Surrogate-model predictions

With surrogate r2SCAN+rVV10, we obtain for hexagonal Cd (0001) on top of TiSi₂ (010) [Cmcm] a work of separation of 1.84 J/m².
Calculations on R-3m PdCoO2(01-15) on P63/mmc Sm(0001) with surrogate r2SCAN+rVV10 yield a work of separation of 4.6 J/m².